| formula | symmetry | method | remark | highest optical phonon frequency at Γ [1/cm] |
|---|---|---|---|---|
| CuCr3Li2RbF14 | P-1 | ML-r²SCAN+U | without LO-TO splitting | 625 |